Machine-learning estimates for materials that may not exist:

Crystal; Symmetry; Theory; High-frequency dielectric constant
Sr7CaPd2O12; R32; ML-r2SCAN; 4.53